Output of a DFT surrogate for real and hypothetical materials:

Formula	Symmetry	Method	Bulk resistivity at room temperature [μΩ cm]
YNi2AuZn2	Cmmm	ML-r²SCAN	13.2
Mg6AgIn3	P2_1/m	ML-PBEsol	12.6
La7Y2Pt3Rh3	P6/mmm	ML-r²SCAN	108
CaAg2	P6/mmm	ML-r²SCAN	6.5
ZnCaCu8Au2	Pmmm	ML-r²SCAN	6.6
Sc3Ni8C7	P-3m1	ML-r²SCAN	71
Ho3P2S	Immm	ML-r²SCAN	14.7
MoPt6Ga	P4/mmm	ML-PBEsol + spin-orbit coupling	48
La5Sn7	I4mm	ML-PBEsol + spin-orbit coupling	109
Fe2RhIr6	P-1	ML-r²SCAN	45.5
ScPtSn2	Cmcm	ML-r²SCAN	36.4
ScAl2GeC2	P-3m1	ML-r²SCAN	20.5